Predictions of a model fitted to DFT for possibly hypothetical materials:

At the ML-r²SCAN+SOC level, Mg3TcH7 (P63/mmc) shows a VB spin splitting of 0.0 meV. According to ML-HSE06, of the electrons alone, at long wavelengths, Zn₂MgO₃ (#71) has an optical birefringence of 0.01. At the ML-r²SCAN level, Al₄AuYSi₂ (#166) shows a lowest plasma frequency ωp of 2.0 eV. According to ML-r²SCAN, SnCoSi₂ (#147) has an optical dielectric constant (imaginary part, 633 nm) of 24.